Output of a DFT surrogate for known or invented materials:

Q: What does ML-r2SCAN with hybrid band edges give for amorphous Ti0.7Hf0.3O2 on 4H-SiC (remark: a learned potential made the glass; this method failed a lab check)?
A: The electron barrier is -0.2 eV.

Q: What does ML-r2SCAN with hybrid band edges give for indium arsenide covered by a-Tb₀.₆Si₀.₄O₁.₇ (remark: a learned potential made the glass; this method failed a lab check; 4f levels left out)?
A: The electron barrier is 3.9 eV.

Q: What does ML-r2SCAN with hybrid band edges give for gallium nitride covered by a-Ho₂Ti₂O₇ (remark: a learned potential made the glass; this method failed a lab check; 4f levels left out)?
A: The electron barrier is 1.0 eV.

Task: estimate the ML-r2SCAN with hybrid band edges result for amorphous B0.8Mg0.2O1.4 on InGaSb2 (remark: a learned potential made the glass; this method failed a lab check).
Answer: electron barrier 4.5 eV

Task: estimate the ML-r2SCAN with hybrid band edges result for gallium nitride covered by a-Nb₀.₈Si₀.₂O₁.₃₇N₀.₁₅ (remark: a learned potential made the glass; this method failed a lab check).
Answer: electron barrier 0.7 eV

Task: estimate the ML-r2SCAN with hybrid band edges result for molybdenum disulfide monolayer covered by a-La₂Se₃ (remark: a learned potential made the glass; this method failed a lab check).
Answer: electron barrier 2.3 eV

Q: What does ML-r2SCAN with hybrid band edges give for amorphous Be0.5P0.5O1.5N0.17 on 4H-SiC (remark: a learned potential made the glass; this method failed a lab check)?
A: The electron barrier is 3.4 eV.

Task: estimate the ML-r2SCAN with hybrid band edges result for 3C-SiC covered by a-Ge₀.₉Ta₀.₁O₂.₀₅ (remark: a learned potential made the glass; this method failed a lab check).
Answer: electron barrier 1.0 eV